These calculated values have been blurred a little, so none is exact

approximate DFT-HSE06 run on 2H-WSe2 (space group P63/mmc), Cl on Se's site next to O on Se's site finished: transition level above valence band (+1/0) = 1.17 eV